Every entry in this file is a machine-learned estimate of what the listed functional would return, not a calculated or measured result. Some random noise has been added.

ML-predicted r2SCAN predicts the segregation energy per atom (most stable interface position minus a position inside the semiconductor) for Pt at an interstitial site where IrGe (MnP type) meets Si(111) (remark: an idealized interface) to be -1.6 eV.
Evaluating the sequential binding energy (energy with which the preformed neutral cluster holds one further neutral interstitial) for a vacant site bordered by four B in substitutional positions in Si with an interstitial S atom attached with ML-predicted HSE06 gives 5.5 eV.
If you need the pair binding strength (energy by which the neutral pair lies below its separate neutral constituents) for the first-neighbour pair formed by Te occupying one O site and Cl occupying one O site in rutile SnO2, ML-predicted HSE06 gives about 0.0 eV.
The relaxed interfacial work of separation obtained with ML-predicted r2SCAN+rVV10 for a film of In(101) on La-ended X1 oxyorthosilicate-type La2SiO5(010) with a sheet density of 6.5e14 Cl atoms per cm² at the interface (remark: this method failed a lab check: a work of adhesion's change between two substrates) is 0.97 J/m².
[ML-predicted r2SCAN] The segregation energy (energy change on moving the dopant from inside the semiconductor to its most stable interface site) for Mg substituting for Ge at the interface of Hf5Si3 on Ge(111) (remark: an idealized interface) is -2.5 eV.
For a system consisting of the Ta interstitial at the interface of La3In (relaxed from COD 1538828) on Si(001) (remark: an idealized interface), the ML-predicted r2SCAN segregation energy (energy change on moving the dopant from inside the semiconductor to its most stable interface site) is -2.2 eV.
The ML-predicted HSE06 data give the trap binding energy (last interstitial only, all species neutral, positive if trapped) for the defect in germanium made by adding vanadium at an interstitial site to a vacancy with two C on neighbouring lattice sites as 5.08 eV.
Property: segregation energy per dopant atom; system: an interface between amorphous Y0.8Al0.2O1.5 and Si(001) containing the Mg_Si substitutional defect (remark: an idealized interface; a learned potential made the glass); ML-predicted r2SCAN value: -1.3 eV.
ML-predicted r2SCAN | interstitial Zr sitting between the ZrGe (FeB type) film and the Si(111) surface (remark: an idealized interface) | dopant segregation energy (positive if the dopant prefers the semiconductor interior to every interface site) | -1.23 eV
As for HfO2(111) (baddeleyite structure) covered first with an amount of C equivalent to 3/4 ML and then with CuZn(110) (remark: this method failed a lab check: a work of adhesion's change between two substrates), the work of separation with ML-predicted r2SCAN+rVV10 comes out at about 0.34 J/m².
We consider the Na_i defect at the ZrVSi/SiGe(001) interface (remark: an idealized interface), for which the ML-predicted r2SCAN interface segregation energy (lowest-energy interface site minus semiconductor bulk site) is -0.5 eV.
Property: interfacial work of separation (both surfaces relaxed, impurity retained by the one that binds it more strongly); system: an interface holding 3.9 atoms/nm² of Mg between Cu(111) and Ru-ended RuSi(111) (caesium chloride structure) (remark: this method has passed no lab check, and failed one on pairs that react); ML-predicted r2SCAN+rVV10 value: about 2.8 J/m².
ML-predicted HSE06 neutral binding energy (referenced to the two isolated neutral defects, positive if pairing is favoured) for a complex of Te occupying one O site and a vacancy on the O sublattice at nearest-neighbour separation in rock-salt MgO: about 0.36 eV.
When a film of Mg(0001) on calcium hexaboride-type LaB6(111) with 4.2 atoms/nm² of O at the interface (remark: not checked against measurements) is treated with ML-predicted r2SCAN, the relaxed adhesion energy (work per area to split the interface, minimized over which surface keeps the impurity) is 0.5 J/m².
